crystal	method	remark	ideal work of separation with unrelaxed surfaces [J/m^2]
interface between crystalline Al₃V and ZrO₂	ML-r2SCAN	a learned potential made the glass	2.18
interface between Hf₃Si and SiO₂	ML-r2SCAN	a learned potential made the glass	2.49